Calculated results with some random noise added

formula, symmetry, system, method, remark, result
α-GaN, -, Si occupying one Ga site and a single N vacancy on neighbouring sites, approximate HSE06, Si_Ga–v_N(+4) may not be converged, complex binding energy with E_F at the valence band's top -1.13 eV
HfO2, P21/c, "lanthanum hopping via vacancies, monoclinic, on Hf's site, paired with a vacancy of Hf, charge -5", approximate r2SCAN, -, migration barrier (along [0 0 1]) 3.04 eV
orthorhombic Si2N2O, -, fluorine atom occupying an oxygen site paired with a V_N vacancy, approximate HSE06, F_O–v_N can rearrange into a lower defect; v_N(0) can rearrange into a lower defect; v_N can rearrange into a lower defect, fixed-charge binding energy for F_O(-1) + v_N(0) → F_O–v_N(-1) 1.68 eV
wurtzite ZnO, -, Al at a site normally held by Zn and Cl at a site normally held by O on neighbouring sites, approximate HSE06, -, association energy for Al_Zn(+1) + Cl_O(+1) → Al_Zn–Cl_O(+2) -1.12 eV
AlN, P63mc, "Be migration by the vacancy mechanism, wurtzite, on Al's site, paired with a vacancy of Al, charge -4", approximate r2SCAN, "The guest and the vacancy have formal charges of one sign, so they may repel, and be kept together only by the definition", migration barrier (within the (0 0 1) plane) 2.11 eV
C-type Y2O3, -, nitrogen in place of one oxygen atom beside a Ge_Y substitution, approximate HSE06, some electrons of Ge_Y–N_O(-3) may be the host's own; some electrons of Ge_Y(-2) may be the host's own, fixed-charge binding energy (q = -3) -0.35 eV
hexagonal La2O3, P-3m1, first-neighbour pair formed by one Ge atom in place of a host La atom and substitutional Ge on the La site, approximate HSE06, -, binding energy (positive if they attract) (Fermi level at mid-gap) -0.02 eV
monoclinic ZrO2, P21/c, Sc_Zr-H_i pair, approximate HSE06, -, binding energy of the neutral pair 5.05 eV
4H-SiC, P63mc, complex of F occupying one C site and the Si_C substitutional defect at nearest-neighbour separation, approximate HSE06, -, binding energy (positive if they attract) (F_C(+1) + Si_C(0) → F_C–Si_C(+1)) 1.28 eV
fluorite CaF2, -, interstitial Zn with charge +2, approximate r2SCAN, -, migration enthalpy (in all three dimensions) 2.29 eV
GeO2, -, "diffusing Cl interstitials in charge state +1, rutile", approximate HSE06, -, activation energy for migration (along [0 0 1]) 0.99 eV
diamond cubic Si, Fd-3m, nearest-neighbour pair of the S-on-Si substitution and a vacancy on the Si sublattice, approximate HSE06, -, stabilization energy of the pair in S_Si(0) + v_Si(-1) → S_Si–v_Si(-1) 2.96 eV
"Hf0.5Zr0.5O2 in hafnia's polar orthorhombic form, with Hf and Zr in alternate (001) planes", -, Si on Hf's site next to W on Hf's site, approximate HSE06, -, "binding energy, neutral complex from neutral partners 0.1 eV"
InGaZnO4, P2/m, "O monovacancy as a nearest neighbour of Ga on the Zn sublattice, an ordered alloy", approximate HSE06, -, binding energy at E_F = mid-gap -1.05 eV
diamond-cubic Ge, -, Sb_Ge substitutional defect with P on the Ge sublattice as its nearest neighbour, approximate HSE06, -, binding energy for E_F pinned at the conduction band's bottom 0.24 eV
rutile TiO2, -, complex of a Nb atom occupying a Ti site and a H_i interstitial, approximate HSE06, sensitive to the host's soft mode, binding energy with pair and constituents neutral -0.03 eV
beta-Ga2O3, C2/m, Li-on-Ga substitution next to Fe occupying one Ga site, approximate HSE06, -, binding energy (positive if they attract) (Fe_Ga(0) + Li_Ga(+1) → Fe_Ga–Li_Ga(+1)) 0.27 eV
bulk 2H-WS2, -, Mo_i in the 0 charge state, approximate r2SCAN, "r2SCAN's barrier changed by -0.24 eV from the smaller supercell to the larger, so it may not be converged in the cell's size; In r2SCAN, at the lowest form or the saddle, the supercell's whole layers have slid past each other by 0.3 Å, which one atom in a real crystal can't cause, so the real barrier may differ", activation energy for migration (within the (0 0 1) plane) 0.85 eV
cubic BN, -, C on N's site next to Si on B's site, approximate HSE06, -, binding energy (positive if they attract) (between neutral defects) 5.8 eV
zinc-blende InP, -, complex of C on the P sublattice and a single In vacancy at nearest-neighbour separation, approximate HSE06, C_P–v_In(0) can rearrange into a lower defect; C_P–v_In can rearrange into a lower defect; v_In(0) can rearrange into a lower defect; the host may rearrange around v_In(0); v_In can rearrange into a lower defect, binding energy with pair and constituents neutral 1.96 eV
α-quartz SiO2, -, interstitially diffusing F [-1], approximate HSE06, -, migration energy (along [0 0 1]) 0.06 eV
alpha-Al2O3, R-3c, Ga_Al-Ti_Al complex, approximate HSE06, -, position of the 0/-1 level above the VBM 6.17 eV
cubic Sc2O3, Ia-3, nearest-neighbor pair of the Sc vacancy and Mg replacing a Sc atom, approximate HSE06, Mg_Sc–v_Sc(+1) can rearrange into a lower defect; the host may rearrange around Mg_Sc–v_Sc(+1), +1/0 charge-state transition energy above the VBM 0.86 eV
c-In2O3, -, 1NN complex of F on the O sublattice with substitutional Zn on the In site, approximate HSE06, -, binding energy at E_F = the conduction band's bottom 0.75 eV